Approximate values: calculated results with some random noise added.

We report the approximate r2SCAN W_sep (unrelaxed) for the a-ZrO2/CuNb interface (remark: a learned potential made the glass) as about 1.8 J/m^2.
The entry for PtSi(100) on GaP(110) (remark: this method failed a lab check: work of separation) records the approximate r²SCAN+rVV10 interface separation energy as 1.65 J/m^2.
Approximate r2SCAN interfacial segregation energy (Ge bulk reference) for Be in place of Ge or Si at the interface of Ge on Si(111) (1.95×10¹⁴ per cm²): about 0.20 eV.
For a system consisting of a Σ5(310) GB in Mo with B substituted at the compressed site, the approximate LDA (VASP, on a learned potential's structure, mesh ang: 32) grain boundary segregation energy per defect is -3.8 eV.
Next is Sc on Hf's site next to interstitial H in monoclinic HfO2 (P21/c), where approximate HSE06 puts the metastable Ec − ε(-1/-2) at 2.88 eV.
In the approximate r²SCAN+rVV10 description of ScAl3(111) on NiSb(10-10), the interface separation energy is about 1.71 J/m^2.
In approximate r2SCAN, the minimum energy found with respect to the nearest pair for charge -2 and defect–defect distance 4.71 Å associated with the boron–aluminum complex (BGe–AlGe) in Ge (germanium) is 0.0 eV.
For AgNbO3/KNbO3 on KNbO3(001), the valence band discontinuity ΔEv (positive if higher in the first layer) at the approximate dielectric-dependent hybrid with spin–orbit coupling level of theory is 0.66 eV.
For Ga substituting for Ge in an amorphous Ti0.50(Si,Ge)0.50 contact film on Si0.5Ge0.5 (sample 3, site 13, 8 Ti and 1 Si neighbors), the ΔSBH for electrons at the approximate r²SCAN (VASP, relaxed, k points: 4) level of theory is about -0.05 eV.
The highest saddle-point energy for solute jumps for vacancy-mediated rhenium diffusion on the tungsten sublattice in W (tungsten) (remark: The final single points moved r2SCAN's barrier by +0.27 eV, so it depends on the k-points, or on which electronic state a run finds), according to approximate r2SCAN, is 1.50 eV.
Our approximate HSE06 estimate of the binding energy Eb (neutral pair from neutral constituents, positive means attraction) for the phosphorus–aluminum complex (PSi–AlSi) in zircon (ZrSiO4) is 6.06 eV.
Note on Al on Si's site next to interstitial H in α-quartz SiO2 (P3221): binding energy Eb (neutral pair from neutral constituents, positive means attraction) with approximate HSE06 is 5.9 eV.
For the [1 0 0] migration barrier of carbon hopping between interstitial positions in HfSiO4 (hafnium silicate) (I4_1/amd, zircon-type, 2- charge state), approximate HSE06 yields about 1.21 eV.
Based on approximate HSE06, the Ec − ε(0/-1) for the tin–boron complex (SnC–BC) in diamond (carbon) is estimated at 2.49 eV.
Using approximate r²SCAN with hybrid band edges, we find that the conduction band offset (insulator relative to the semiconductor) for amorphous Si0.8Ti0.2O2 on monolayer MoSe2 (remark: a learned potential made the glass; this method failed its lab check) is 0.62 eV.
